ML-DFT (r2SCAN) predicts that the (001) surface of VMn3Ir4 (Pmmm) has a specific surface energy of 2.59 J/m².

ML-DFT (r2SCAN) gives Hf3Zn3Sb2N4 (#122) an ε(0) of 23.5.